Estimates from a network trained on simulations for materials that may not exist

ML-DFT-r2SCAN predicts that a trigonal Sr6CaH3Cl11(01-13) slab (P3m1, #156) (from the bulk band edges) has an ionization potential (IP) of 6.50 eV. ML-r2SCAN+rVV10 gives an orthorhombic Ca2SiS4(111) slab (Pnma, #62) (from the bulk band edges) an ionization potential (IP) of 6.11 eV. ML-r2SCAN+rVV10 predicts that the (4-3-11) surface of RbTl2LaCl6 (R3) (from the bulk band edges) has an ionization potential (IP) of 6.79 eV. ML-DFT-HSE06 predicts that a monoclinic KTe2O6(10-1) slab (C2/m, #12) (from the bulk band edges) has an ionization potential (IP) of 6.94 eV. ML-DFT-HSE06 predicts that an orthorhombic SrEr2O4(210) slab (Pnma, #62) (from the bulk band edges) (remark: 4f levels left out) has an ionization potential (IP) of 6.06 eV. ML-DFT-HSE06 gives a rhombohedral Ba2NiLa6O12(0001) slab (R-3, #148) (from the bulk band edges) an ionization potential (IP) of 4.41 eV. ML-r2SCAN+U predicts that a monoclinic Nd2Te3O12(001) slab (C2/c, #15) (from the bulk band edges) (remark: 4f levels left out) has an ionization potential (IP) of 6.95 eV. ML-DFT-HSE06 gives the (100) surface of HfO2 (I41/amd) (from the bulk band edges) an ionization potential (IP) of 7.84 eV. ML-DFT-r2SCAN gives an orthorhombic ScBiO3(100) slab (Pnma, #62) (from the bulk band edges) an ionization potential (IP) of 5.84 eV. ML-r2SCAN+rVV10 predicts that a monoclinic MgBe7Te8(11-1) slab (C2, #5) (from the bulk band edges) has an ionization potential (IP) of 5.50 eV. ML-DFT-HSE06 gives an orthorhombic Sr2SnS4(100) slab (Ama2, #40) (from the bulk band edges) an ionization potential (IP) of 5.65 eV. ML-DFT-HSE06 gives the (100) surface of CaB2C14 (Fmm2) (from the bulk band edges) an ionization potential (IP) of 3.17 eV.